Output of a DFT surrogate for materials that may not exist (not calculations)

Calculations on O at the Se position in Al2Se3 (Cc, #9) (in the growth that favours it most) with ML-r²SCAN with HSE06 band edges (remark: further charges may be stable) yield a formation energy (E_F = E_g/2) of 1.0 eV.
With ML-r²SCAN+rVV10 with HSE06 band edges, we obtain for As at the S position in Ag2CdSSe3Si (Cm, #8) (in the growth that favours it most) (remark: further charges may be stable) a formation energy (E_F = E_g/2) of 0.8 eV.
Calculations on Sb on Ba's site in Ba2TiS4 (P21/m) (in the growth that favours it most) with ML-r²SCAN+rVV10 with HSE06 band edges (remark: further charges may be stable) yield a formation energy (E_F = E_g/2) of 1.1 eV.
With an ML model of the study of a defect (r²SCAN, against HSE06's band edges, with one trapped carrier's self-interaction removed), we obtain for Cl at the O position in K2O4TlV (I-42m, #121) (remark: further charges may be stable) a defect formation energy for a midgap Fermi level, minimized over the allowed atomic chemical potentials of 1.6 eV.
Calculations on Lu on Sr's site in Sr3B2S6 (C2/c) (in the growth that favours it most) with ML-r²SCAN with HSE06 band edges (remark: further charges may be stable) yield a formation energy (E_F = E_g/2) of 1.1 eV.
With ML-r²SCAN with HSE06 band edges, we obtain for Zr on Y's site in YGaO3 (Pnma) (in the growth that favours it most) (remark: further charges may be stable) a formation energy (E_F = E_g/2) of 0.1 eV.
With ML-r²SCAN with HSE06 band edges, we obtain for a vacant Zn site in HfO4Zn2 (Pbam, #55) (in the growth that favours it most) (remark: further charges may be stable) a formation energy (E_F = E_g/2) of 1.4 eV.
With ML-r²SCAN with HSE06 band edges, we obtain for interstitial Ni in CuSCN (P63mc) (in the growth that favours it most) (remark: further charges may be stable) a formation energy (E_F = E_g/2) of 2.5 eV.
With ML-r²SCAN with HSE06 band edges, we obtain for a S-on-I antisite defect in Bi3IO2SSe (P4nc, #104) (in the growth that favours it most) (remark: further charges may be stable) a formation energy (E_F = E_g/2) of 0.5 eV.
With ML-r²SCAN+rVV10 with HSE06 band edges, we obtain for O on Se's site in GaSe (P-6m2) (in the growth that favours it most) (remark: further charges may be stable) a formation energy (E_F = E_g/2) of 0.9 eV.
With ML-r²SCAN with HSE06 band edges, we obtain for Mn on Mg's site in Mg2V2O7 (P21/c) (in the growth that favours it most) (remark: further charges may be stable) a formation energy (E_F = E_g/2) of -0.3 eV.
With ML-r²SCAN+rVV10 with HSE06 band edges, we obtain for a Sn self-interstitial in SSn (Pnma, #62) (in the growth that favours it most) (remark: further charges may be stable) a formation energy (E_F = E_g/2) of 2.5 eV.
With ML-r²SCAN with HSE06 band edges, we obtain for an O self-interstitial in fluorite O2Th (in the growth that favours it most) (remark: further charges may be stable) a formation energy (E_F = E_g/2) of 0.2 eV.
Calculations on N at the O position in Ge5Hf2O26Ta3Y3 (P312, #149) (in the growth that favours it most) with ML-r²SCAN with HSE06 band edges (remark: further charges may be stable) yield a formation energy (E_F = E_g/2) of 2.7 eV.
With an ML model of the study of a defect (r²SCAN+rVV10, against HSE06's band edges), we obtain for a Na interstitial defect in Ag2HgSe2SiTe2 (C2, #5) (remark: further charges may be stable) a defect formation energy for a midgap Fermi level, minimized over the allowed atomic chemical potentials of 0.8 eV.
Calculations on a vacant Te site in CaOSrTe (P4/nmm, #129) (in the growth that favours it most) with ML-r²SCAN with HSE06 band edges (remark: further charges may be stable) yield a formation energy (E_F = E_g/2) of -0.5 eV.
Calculations on Mg vacancy in Mg2Ta2O5 (P-1) (in the growth that favours it most) with ML-r²SCAN with HSE06 band edges (remark: further charges may be stable) yield a formation energy (E_F = E_g/2) of 0.3 eV.
Calculations on Cl at the O position in IrO6SbTi (P4_2nm, #102) (in the growth that favours it most) with ML-r²SCAN with HSE06 band edges (remark: further charges may be stable) yield a formation energy (E_F = E_g/2) of 3.1 eV.
Calculations on Al on Sn's site in V6Sn5P4O35 (Pa-3) (in the growth that favours it most) with ML-r²SCAN with HSE06 band edges (remark: further charges may be stable) yield a formation energy (E_F = E_g/2) of 0.7 eV.
With ML-r²SCAN with HSE06 band edges, we obtain for a vacant Se site in Ag2CaSe4Si (I-4, #82) (in the growth that favours it most) (remark: further charges may be stable) a formation energy (E_F = E_g/2) of 2.0 eV.
Calculations on C on B's site in BOF (R-3m) (in the growth that favours it most) with ML-r²SCAN with HSE06 band edges (remark: further charges may be stable) yield a formation energy (E_F = E_g/2) of 2.5 eV.
Calculations on Nb at the Cr position in C18H12CrN3O2 (P-1, #2) (in the growth that favours it most) with ML-r²SCAN+rVV10 with HSE06 band edges (remark: further charges may be stable) yield a formation energy (E_F = E_g/2) of 1.9 eV.
With an ML model of the study of a defect (r²SCAN, against HSE06's band edges), we obtain for a Ca interstitial defect in Ba8S14Se2TiZr3 (C2/m, #12) (remark: further charges may be stable) a defect formation energy for a midgap Fermi level, minimized over the allowed atomic chemical potentials of -0.5 eV.
Calculations on a Hf self-interstitial in Hf5O24Sn7 (P2, #3) (in the growth that favours it most) with ML-r²SCAN with HSE06 band edges (remark: further charges may be stable) yield a formation energy (E_F = E_g/2) of 1.4 eV.
Calculations on P on Se's site in Ag2ZnGeTe2Se2 (C2) (in the growth that favours it most) with ML-r²SCAN+rVV10 with HSE06 band edges (remark: further charges may be stable) yield a formation energy (E_F = E_g/2) of 0.8 eV.
With ML-r²SCAN+rVV10 with HSE06 band edges, we obtain for Sc vacancy in ScInS3 (Pnma) (in the growth that favours it most) (remark: further charges may be stable) a formation energy (E_F = E_g/2) of 2.0 eV.
Calculations on Te at the S position in Cu2S3SeSnZn (P1, #1) (in the growth that favours it most) with ML-r²SCAN with HSE06 band edges (remark: further charges may be stable) yield a formation energy (E_F = E_g/2) of 0.3 eV.
With an ML model of the study of a defect (r²SCAN, against HSE06's band edges), we obtain for a Cl interstitial defect in AlInP2 (P-4m2, #115) (remark: further charges may be stable) a defect formation energy for a midgap Fermi level, minimized over the allowed atomic chemical potentials of 3.4 eV.
With an ML model of the study of a defect (r²SCAN, against HSE06's band edges), we obtain for Hf at the Li position in AlAs4Ge2Li (I-4, #82) (remark: further charges may be stable) a defect formation energy for a midgap Fermi level, minimized over the allowed atomic chemical potentials of 2.7 eV.
With ML-r²SCAN+rVV10 with HSE06 band edges, we obtain for a Se-on-Ag antisite defect in Ag3SbSe4 (Pmn2_1, #31) (in the growth that favours it most) (remark: further charges may be stable) a formation energy (E_F = E_g/2) of 1.1 eV.
With ML-r²SCAN with HSE06 band edges, we obtain for N at the O position in O4SiZn2 (Cmc2_1, #36) (in the growth that favours it most) (remark: further charges may be stable) a formation energy (E_F = E_g/2) of 2.3 eV.
Calculations on Ta at the Mo position in Ge2MoO5 (P2_1/c, #14) (in the growth that favours it most) with ML-r²SCAN with HSE06 band edges (remark: further charges may be stable) yield a formation energy (E_F = E_g/2) of 1.2 eV.